{"compound": "NaBa₂IO₆ (001)", "space_group": "P2₁/c", "system": "from the bulk band edges", "method": "ML-HSE", "E_vac − E_CBM [eV]": 0.37}